Estimated by a model fitted to DFT

{"formula": "ferroelectric orthorhombic hafnium oxide", "case": "W at the Hf position next to La at the Hf position", "xc": "ML-estimated HSE06", "complex binding energy (EF at midgap, isolated defects minus complex) [eV]": 0.56}
{"formula": "bixbyite indium oxide", "case": "Be in an interstitial position next to Y at the In position", "xc": "ML-HSE06", "complex binding energy (Y_In^{0} + Be_i^{+2} ⇌ (Y_In-Be_i)^{+2}, isolated defects minus complex) [eV]": 0.12}
{"formula": "α-quartz SiO2", "sg": "P3221", "case": "interstitial C next to interstitial H", "xc": "surrogate HSE06", "complex binding energy (neutral defects, isolated defects minus complex) [eV]": 3.37}
{"formula": "rutile SnO2", "sg": "P42/mnm", "case": "Si on Sn's site next to Sr on Sn's site", "xc": "estimated HSE06", "complex binding energy (Si_Sn^{0} + Sr_Sn^{-2} ⇌ (Si_Sn-Sr_Sn)^{-2}, isolated defects minus complex) [eV]": 0.54}